Machine-learning estimates, not calculations

[estimated r2SCAN+rVV10] P4/mmm CuAu(110) on Pnnm OsSb2(010) (remark: this method failed a lab check: work of separation): work of separation = 1.71 J m-2
[estimated r2SCAN+rVV10] CoGe(100) [C2/m] on top of RbHoS2(10-14) [R-3m] (remark: this method failed a lab check: work of separation): work of separation = 0.88 J m-2
[estimated r2SCAN+rVV10] C(0001) [P6_3/mmc] on top of HfIr3(111) [Pm-3m]: work of separation = 0.73 J m-2
[estimated r2SCAN+rVV10] Cu3Au(100) [Pm-3m] on top of TiSe(10-10) [P6_3/mmc]: work of separation = 1.72 J m-2
[estimated r2SCAN+rVV10] W2C(111) [Pbcn] on top of Mo2C(010) [Pbcn]: work of separation = 5.22 J m-2
[estimated r2SCAN+rVV10] I4/mcm Mo5Si3(110) on R-3m Sb(01-15): work of separation = 2.27 J m-2
[estimated r2SCAN+rVV10] Ti5Si3(10-10) [P6_3/mcm] on top of LaAlO3(01-12) [R-3c] (remark: this method failed a lab check: work of separation): work of separation = 1.97 J m-2
[estimated r2SCAN+rVV10] Mo(110) [Im-3m] on top of MgRh2O4(110) [Fd-3m] (remark: this method failed a lab check: work of separation): work of separation = 3.85 J m-2
[estimated r2SCAN+rVV10] VFeSb(110) [F-43m] on top of MgO(100) [Fm-3m]: work of separation = 0.83 J m-2
[estimated r2SCAN+rVV10] Ru(10-11) [P6_3/mmc] on top of CaAg(001) [Cmcm]: work of separation = 2.81 J m-2
[estimated r2SCAN+rVV10] YCu5(11-21) [P6/mmm] on top of Dy2O2Te(101) [I4/mmm] (remark: this method failed a lab check: work of separation): work of separation = 1.58 J m-2
[estimated r2SCAN+rVV10] Zr3O(11-23) [R-3c] on top of Cu2CdSnTe4(001) [I-42m] (remark: this method failed a lab check: work of separation): work of separation = 2.39 J m-2
[estimated r2SCAN+rVV10] Hf3AlN(001) [Cmcm] on top of V8N(110) [P4_2/mnm]: work of separation = 4.1 J m-2
[estimated r2SCAN+rVV10] Mo3Ge(100) [Pm-3n] on top of Cr3Si(100) [Pm-3n]: work of separation = 4.4 J m-2
[estimated r2SCAN+rVV10] GaSb(111)B [F-43m] on top of Sb2TeSe2(0001) [R3m]: work of separation = 0.24 J m-2
[estimated r2SCAN+rVV10] Os(0001) on TaN-ended Ta2N(11−21) (ε-Fe2N structure) (remark: this method has passed no lab check, and failed one on pairs that react): work of separation = 5.16 J m-2
[estimated r2SCAN+rVV10] ZrRu(111) [Pm-3m] on top of GdTaO4(010) [P2/c] (remark: this method failed a lab check: work of separation): work of separation = 1.82 J m-2
[estimated r2SCAN+rVV10] InTe(100) [Fm-3m] on top of Nb3Al2C(100) [P4_132]: work of separation = 1.95 J m-2
[estimated r2SCAN+rVV10] NiSi2(110) [Fm-3m] on top of RuAl(110) [Pm-3m]: work of separation = 3.9 J m-2
[estimated r2SCAN+rVV10] Pm-3m ScAl3(110) on R-3m Ba3V2O8(01-12) (remark: this method failed a lab check: work of separation): work of separation = 1.27 J m-2
[estimated r2SCAN+rVV10] Cu(100) [Fm-3m] on top of GeSe(100) [Pnma] (remark: this method failed a lab check: work of separation): work of separation = 1.27 J m-2
[estimated r2SCAN+rVV10] Ba3SiO5(001) [I4/mcm] on top of KAlF4(001) [P4/mbm]: work of separation = 0.99 J m-2
[estimated r2SCAN+rVV10] TaO2(100) [P4_2/mnm] on top of TiAlN2(001) [P4/mmm] [rock salt (100)]: work of separation = 2.32 J m-2
[estimated r2SCAN+rVV10] Cu(111) [Fm-3m] on top of NdPt2(111) [Fd-3m]: work of separation = 2.91 J m-2
[estimated r2SCAN+rVV10] Mo3Si(110) [Pm-3n] on top of TaS3(10-2) [P2_1/m]: work of separation = 2.68 J m-2
[estimated r2SCAN+rVV10] TiAl-terminated Ti3AlN(001) with a NiAl(110) overlayer (remark: this method has passed no lab check, and failed one on pairs that react): work of separation = 3.01 J m-2
[estimated r2SCAN+rVV10] TbHg(100) [Pm-3m] on top of La2O2Se(0001) [P-3m1] (remark: this method failed a lab check: work of separation): work of separation = 1.61 J m-2
[estimated r2SCAN+rVV10] ZrTe(10-10) [P-6m2] on top of Ti3AlC2(0001) [P6_3/mmc]: work of separation = 2.68 J m-2
[estimated r2SCAN+rVV10] P4/mmm FeNi(101) on Pm-3n Mo3Si(100): work of separation = 4.39 J m-2
[estimated r2SCAN+rVV10] HoTl(111) [Pm-3m] on top of MgMoN2(10-10) [P6_3/mmc] (remark: this method failed a lab check: work of separation): work of separation = 2.18 J m-2
[estimated r2SCAN+rVV10] W2B(101) with an Y(0001) overlayer (remark: this method has passed no lab check, and failed one on pairs that react): work of separation = 3.7 J m-2
[estimated r2SCAN+rVV10] Mg(10-10) [P6_3/mmc] on top of LuPd(100) [Pm-3m]: work of separation = 2.27 J m-2